ML estimates for materials that may not exist (not calculations).

At the ML-r²SCAN level, K8Li(CN2)3(N3)3 [Pm-3m] shows a static ε_r of 7.8.
At the ML-r²SCAN level, Bi₃B₅O₁₂ [Pnma] shows a static ε_r of 16.6.
According to ML-PBEsol+U, SrCa₂F₇ [C2/m] has a static ε_r of 11.1.
At the ML-r²SCAN level, Be₂₆Si₃P₁₆ [C222] shows a static ε_r of 17.2.
At the ML-r2SCAN+U and HSE06 level, LiTl₃Cr₄As₈O₂₈ [Fmm2] shows a static ε_r of 13.0.
According to ML-r2SCAN and HSE06, Li10Se4S [R-3m] has a static ε_r of 8.4.
At the ML-r²SCAN level, NaPrO2 [I41/amd] shows a static ε_r of 18.6.
According to ML-HSE06, Ba₂Nb₂O₇ [P-1] has a static ε_r of 10.3.
According to ML-r²SCAN, FrBaCaNb₃O₁₀ [P2₁] has a static ε_r of 61.0.
According to ML-r2SCAN+rVV10 and HSE06, Pd(SnF6)2 [P-1] has a static ε_r of 5.05.
According to ML-r²SCAN, BaZn2(BO3)2 [P-1] has a static ε_r of 8.8.
According to ML-r²SCAN, Na2LaTcO6 [P21] has a static ε_r of 19.0.
According to ML-r2SCAN+rVV10 and HSE06, MnP4H8Cl2 [C2/m] has a static ε_r of 5.32.
At the ML-r2SCAN+U and HSE06 level, AlTaSbO₆ [P4₂nm] shows a static ε_r of 25.2.
According to ML-HSEsol, half-Heusler HfNiPb has a static ε_r of 24.2.
At the ML-r2SCAN+U, with HSE06's ε∞ level, Ni₄Ga₆O₁₃ [I-42m] shows a static ε_r of 9.6.
According to ML-r2SCAN, with HSE06's ε∞, AgAlTi₂O₆ [Pnma] has a static ε_r of 24.4.
At the ML-r2SCAN and r2SCAN+rVV10 level, C₁₄H₁₅ClO₂ [P2₁] shows a static ε_r of 3.64.
According to ML-r2SCAN+rVV10, Ca₂Mg₃PaP₅ [R-3m] has a static ε_r of 16.9.
At the ML-r2SCAN, with HSE06's ε∞ level, SmDy₃O₆ [Pbcm] shows a static ε_r of 18.4.
According to ML-HSE06, Ba2Ca7Zn2CrO14 [P1] has a static ε_r of 19.7.
According to ML-r2SCAN and r2SCAN+rVV10, Cs2PbCl6 [Fm-3m] has a static ε_r of 5.80.
According to ML-r²SCAN, YCu₂ScO₄ [P-3m1] has a static ε_r of 12.1.
According to ML-HSE06, Y₂MoO₆ [I-42m] has a static ε_r of 12.7.
According to ML-r²SCAN, LiLaW2O8 [P-1] has a static ε_r of 13.9.
At the ML-r²SCAN level, SrF2 [Fm-3m] shows a static ε_r of 6.47.
At the ML-r2SCAN and HSE06 level, YAlTiO5 [C2/c] shows a static ε_r of 45.1.
At the ML-r2SCAN and r2SCAN+rVV10 level, NaTmTe₂ [R-3m] shows a static ε_r of 13.3.
According to ML-r2SCAN and r2SCAN+rVV10, NbVO₄F₂ [P3₁] has a static ε_r of 28.1.
At the ML-r²SCAN level, Na₄PdP₂S₈ [P-1] shows a static ε_r of 8.8.
According to ML-r²SCAN, Ca₂CeGeO₆ [Fm-3m] has a static ε_r of 32.4.
At the ML-r²SCAN level, Pa2TlInO8 [I41/a] shows a static ε_r of 34.4.